Estimated by a model fitted to DFT

Task: estimate the estimated hybrid DFT (HSE06) result for a Ni–Al defect pair (Ni(i)–Al(Hf)) in baddeleyite-type HfO2 (remark: shallow levels aren't counted).
Answer: transition level above valence band (+1/0) 2.56 eV